Learned estimates of DFT results for known or invented materials

ML-hybrid DFT (HSE06) predicts that amorphous Si50Ta43Al7 oxide (remark: a learned potential made the glass) has an estimated electronic band gap taking tail states into account of 5.01 eV. ML-DFT (r2SCAN) predicts that amorphous Mg24.4Si19.2O44N12.4 (remark: a learned potential made the glass) has an estimated electronic band gap taking tail states into account of 3.29 eV. ML-hybrid DFT (HSE06) gives amorphous GeSiAsSe (atomic ratio Ge:Si:As:Se = 35:13:9:43) (remark: a learned potential made the glass) an estimated bandgap energy with band tails omitted of 1.84 eV. ML-hybrid DFT (HSE06) gives amorphous Si29.7Ta4.4O56.6N9.2 (remark: a learned potential made the glass) an estimated electronic band gap taking tail states into account of 3.87 eV. ML-hybrid DFT (HSE06) predicts that amorphous Si22.1Al9.3Y4.3O64.4 (remark: a learned potential made the glass) has an estimated electronic band gap taking tail states into account of 5.84 eV. ML-r2SCAN+D3 predicts that amorphous SiAsSbTeS (atomic ratio Si:As:Sb:Te:S = 14:28:10:21:27) (remark: a learned potential made the glass) has an estimated bandgap energy with band tails omitted of 1.53 eV. ML-DFT (r2SCAN) predicts that amorphous Si31.6La3.8Y2.3O43.1N19.4 (remark: a learned potential made the glass) has an estimated electronic band gap taking tail states into account of 3.44 eV. ML-hybrid DFT (HSE06) gives amorphous As85Al10Y5 oxide (remark: a learned potential made the glass) an estimated electronic band gap taking tail states into account of 4.50 eV.